Sc₇HfV₇O₂₉(CO₃) [Cm, no. 8], (20-1) slab by ML-r2SCAN -> surface energy 0.71 J/m2